Surrogate-model predictions

ML-predicted HSE run on tin monoxide in P4/nmm, No. 129, iron hopping between interstitial positions, tetragonal, q = +3 finished: migration barrier = 0.73 eV
ML-predicted HSE run on zirconia in P4₂/nmc, No. 137, vacancy-assisted diffusion of substitutional sulfur on oxygen sites, tetragonal, q = 0 finished: migration barrier = 2.7 eV
ML-predicted HSE run on gallium nitride, pair made of barium at the gallium position and zinc at the gallium position (Ba_Ga–Zn_Ga) finished: binding energy E_b (energy released on pairing) for (Ba_Ga–Zn_Ga)²⁻ formed from Ba_Ga⁻ + Zn_Ga⁻ = -0.36 eV
surrogate HSE run on quartz (silica) in P3₂21, No. 154, pair made of hydrogen at an interstitial site and sodium at an interstitial site (Hᵢ–Naᵢ) (remark: shallow levels aren't counted) finished: (2+/0) thermodynamic transition level above the valence band edge = 3.68 eV
ML-estimated HSE run on zinc-blende ZnS in F4̄3m, No. 216, pair made of silver at the zinc position and niobium at the zinc position (Ag_Zn–Nb_Zn) finished: binding energy E_b (energy released on pairing) for neutral defects = 2.47 eV
surrogate HSE run on IGZO in P2/m, No. 10, pair made of scandium at the indium position and titanium at the indium position (Sc_In–Ti_In), atomically ordered alloy finished: binding energy E_b (energy released on pairing) for (Sc_In–Ti_In)⁺ formed from Sc_In⁰ + Ti_In⁺ = 0.09 eV
surrogate HSE run on germanium, pair made of chromium at an interstitial site and fluorine at an interstitial site (Crᵢ–Fᵢ) (remark: shallow levels aren't counted) finished: donor ionization energy (+/0) = 0.36 eV
surrogate HSE run on ferroelectric orthorhombic hafnium oxide, pair made of arsenic at the hafnium position and tungsten at the hafnium position (As_Hf–W_Hf) (remark: shallow levels aren't counted) finished: (4−/5−) thermodynamic transition level above the valence band edge = 5.45 eV
ML-HSE run on zinc telluride, pair made of lanthanum at the zinc position and a tellurium antisite on the zinc site (La_Zn–Te_Zn) finished: binding energy E_b (energy released on pairing) for (La_Zn–Te_Zn)⁺ formed from La_Zn⁺ + Te_Zn⁰ = 0.19 eV
ML-HSE run on monoclinic gallium oxide, pair made of tungsten at the gallium position and zinc at the gallium position (W_Ga–Zn_Ga) finished: binding energy E_b (energy released on pairing) for Fermi level at the host's own trapped hole's level = 0.18 eV
ML-predicted r²SCAN run on SiC in F-43m, Sn migration by the interstitial mechanism, 3C, charge 0 finished: migration barrier = 2.25 eV
ML-predicted HSE run on magnesium oxide, pair made of cadmium at the magnesium position and phosphorus at the magnesium position (Cd_Mg–P_Mg) finished: binding energy E_b (energy released on pairing) for (Cd_Mg–P_Mg)⁻ formed from Cd_Mg⁰ + P_Mg⁻ = 0.62 eV
ML-predicted HSE run on HfSiO4 in I41/amd, Lu on Hf's site next to Zr on Si's site finished: binding energy E_b (energy released on pairing) for neutral defects = 0.32 eV
ML-HSE run on tin dioxide in P4₂/mnm, No. 136, vacancy-assisted diffusion of substitutional beryllium on tin sites, rutile, q = -6 finished: migration barrier = 1.88 eV
ML-HSE run on molybdenite (molybdenum disulfide) in P6₃/mmc, No. 194, pair made of barium at the molybdenum position and yttrium at the molybdenum position (Ba_Mo–Y_Mo) finished: binding energy E_b (energy released on pairing) for (Ba_Mo–Y_Mo)⁰ formed from Ba_Mo⁰ + Y_Mo⁻ + h⁺ = 1.33 eV
ML-HSE run on c-indium oxide, pair made of aluminum at the indium position and beryllium at the indium position (Al_In–Be_In) (remark: shallow levels aren't counted) finished: donor ionization energy (+/0) = 1.61 eV
estimated HSE run on silicon, pair made of substitutional fluorine and nitrogen at an interstitial site (F_Si–Nᵢ) finished: binding energy E_b (energy released on pairing) for (F_Si–Nᵢ)⁺ formed from F_Si⁺ + Nᵢ⁰ = 2.89 eV
ML-HSE run on β-silicon nitride in P6₃/m, No. 176, pair made of aluminum at the silicon position and aluminum at the silicon position (Al_Si–Al_Si) finished: binding energy E_b (energy released on pairing) for (Al_Si–Al_Si)⁺ formed from Al_Si⁰ + Al_Si⁰ + h⁺ = 0.33 eV
surrogate r²SCAN run on beryllium oxide in P6₃mc, No. 186, zirconium hopping between interstitial positions, wurtzite, q = +4 finished: migration barrier = 2.77 eV
surrogate HSE run on anatase (titanium dioxide), pair made of antimony at the titanium position and a titanium vacancy defect (Sb_Ti–Vac_Ti) (remark: shallow levels aren't counted) finished: (2+/+) thermodynamic transition level above the valence band edge = 0.78 eV
ML-estimated HSE run on gallium arsenide, pair made of indium at the gallium position and vanadium at an interstitial site finished: binding energy E_b (energy released on pairing) for Fermi level at the valence band maximum = 0.06 eV
ML-estimated HSE run on aluminum nitride, vacancy-assisted diffusion of substitutional tellurium on nitrogen sites, q = -2 finished: migration barrier = 5.23 eV
estimated HSE run on rhombohedral lanthanum aluminate in R3̄c, No. 167, pair made of boron at the aluminum position and copper at an interstitial site (B_Al–Cuᵢ) finished: binding energy E_b (energy released on pairing) for neutral defects = 1.09 eV
estimated HSE run on HZO in Pc, No. 7, pair made of iron at the hafnium position and magnesium at the hafnium position (Fe_Hf–Mg_Hf), atomically ordered alloy (remark: shallow levels aren't counted) finished: (+/0) thermodynamic transition level above the valence band edge = 0.69 eV